Machine-learning estimates for real and hypothetical materials

wurtzite BSb, H interstitial by ML-r2SCAN with HSE06 band edges (remark: further charges may be stable) => transition level ε(0/+) measured from the VBM 0.25 eV
Nd₄K₅Si₄O₁₆F (I-4, #82), F vacancy by ML-HSE06 (remark: further charges may be stable; 4f levels left out) => transition level ε(0/+) measured from the VBM 4.78 eV
HfO2 (P21/c), Ag on Hf's site by ML-HSE06 (remark: further charges may be stable) => transition level ε(0/+) measured from the VBM 0.56 eV
P₂S (P6₃mc, #186), F on the S site by ML-HSE06 (remark: further charges may be stable) => transition level ε(0/+) measured from the VBM 0.59 eV
Ba2CaBi2 (Cmc21), Er on Ca's site by ML-r2SCAN+rVV10 with HSE06 band edges (remark: further charges may be stable; 4f levels left out) => transition level ε(0/+) measured from the VBM 1.38 eV
Ba₇ZrAc₆O₁₈ (R-3, #148), O vacancy by ML-DD-RSH-CAM (remark: further charges may be stable) => transition level ε(0/+) measured from the VBM 4.88 eV
Mn₄SeTe₃ (R3m, #160), antisite Te on the Mn sublattice by ML-r2SCAN with HSE06 band edges (remark: further charges may be stable) => transition level ε(0/+) measured from the VBM 0.39 eV
Ga₃ZnON₃ (P1, #1), H interstitial by ML-HSE06 (remark: further charges may be stable) => transition level ε(0/+) measured from the VBM 2.61 eV